At the ML-r²SCAN level, a (100)-oriented WAs surface (No. 198) shows a surface energy γ of 1.36 J/m^2. At the ML-r²SCAN level, a Pt3Ga/InAlP2(001) Schottky contact shows an interfacial energy per unit area (γ_int) of 0.10 J/m^2. At the ML-r²SCAN level, melt-quenched amorphous silicon magnesium oxynitride (Mg/(Si+Mg) = 0.4, N/(N+O) = 0.28) (remark: a learned potential made the glass) shows an estimated bandgap with tail states of 3.40 eV. According to ML-r2SCAN+rVV10, a (310)-oriented SnF2 surface (No. 36) has an ionisation energy of 6.17 eV. At the ML-r²SCAN level, MgTiPt6 (P4/mmm) shows a Drude plasma energy ħΩ_p of 4.50 eV. According to ML-r2SCAN+D3, melt-quenched amorphous Se0.48Si0.28Sb0.24 (remark: a learned potential made the glass) has an energy of formation of -0.19 eV atom⁻¹. At the ML-r²SCAN level, a-Fe0.61Hf0.21Si0.18 (remark: a learned potential made the glass; the modulus is about 15% above a fully relaxed glass's) shows a Young's modulus of elasticity of 141 GPa. According to ML-r²SCAN, a dilute W solute in Zr (P63/mmc) has a solution energy E_sol (elemental solute reference) of 1.41 eV.